Values estimated by a neural network for real and hypothetical materials (not calculations):

[ML-r2SCAN+U] Ba2 O8 S1 Se1 (C2, No. 5): modulus of elasticity in shear = 18.8 GPa